- monoclinic KNaMgO₂ in C2/c, no. 15: ML-r²SCAN mean electron effective mass 0.4 m_e
- orthorhombic Cd₃In₂Se₆ in P2₁2₁2, no. 18: ML-r2SCAN+rVV10 mean electron effective mass 0.14 m_e
- monoclinic Na₃YCrSe₃S₉ in C2, no. 5: ML-r²SCAN mean electron effective mass 4 m_e
- cubic Ca₂MnZrO₆ in Fm-3m, no. 225: ML-r2SCAN+U mean electron effective mass 0.6 m_e
- orthorhombic Na₉CoSi₃Ge₃O₁₈ in Pmc2₁, no. 26: ML-r2SCAN+rVV10 mean electron effective mass 19 m_e
- tetragonal ZrTaVO₆ in P4₂nm, no. 102: ML-r2SCAN+U mean electron effective mass 7 m_e
- rhombohedral NaBiTeSe in R-3m, no. 166: ML-r2SCAN+rVV10 mean electron effective mass 0.22 m_e
- rhombohedral Ba₃LaScS₆ in R-3c, no. 167: ML-r2SCAN+rVV10 mean electron effective mass 1.5 m_e
- triclinic Fr₄PoSeBr₁₂ in P-1, no. 2: ML-r2SCAN+rVV10 mean electron effective mass 1.1 m_e
- monoclinic Fr₂OsO₂F₄ in C2/m, no. 12: ML-r²SCAN mean electron effective mass 10 m_e
- Ga5As3Se3 in Pmm2: ML-HSE06 with spin-orbit coupling where it matters, over all directions mean electron effective mass 0.13 m_e
- monoclinic Ba₄SBr₂N₂O₅ in C2/m, no. 12: ML-r2SCAN+rVV10 mean electron effective mass 2.7 m_e
- tetragonal Eu₂H₂ClBr in P4mm, no. 99: ML-r2SCAN+rVV10 mean electron effective mass 0.6 m_e
- monoclinic NiCoAs₂O₇ in C2, no. 5: ML-r2SCAN+U mean electron effective mass 0.4 m_e
- monoclinic Bi₂ZnPuO₆ in P2₁/c, no. 14: ML-r²SCAN mean electron effective mass 17 m_e
- monoclinic RbZnVO₄ in P2₁, no. 4: ML-r²SCAN mean electron effective mass 10 m_e
- monoclinic (BrO₂)AsF₆ in C2/m, no. 12: ML-r2SCAN+rVV10 mean electron effective mass 6 m_e
- rhombohedral BaAl₂As₂O₇ in R32, no. 155: ML-r²SCAN mean electron effective mass 1.6 m_e
- C6H3KN8O9 in P-1: ML-r2SCAN+rVV10 mean electron effective mass 13 m_e
- orthorhombic Y₂HfSe₅ in Cmcm, no. 63: ML-r2SCAN+rVV10 mean electron effective mass 0.8 m_e
- triclinic Te₁₅F₈O₄ in P-1, no. 2: ML-r2SCAN+rVV10 mean electron effective mass 1.3 m_e
- Na2AcLaMo4O16 in Pm: ML-r²SCAN mean electron effective mass 6 m_e
- tetragonal BeZn₃Te₃Se in P-4m2, no. 115: ML-r2SCAN+rVV10, without spin-orbit coupling, over all directions mean electron effective mass 0.21 m_e
- tetragonal BaSrZr₂O₆ in I-42m, no. 121: ML-r²SCAN mean electron effective mass 0.6 m_e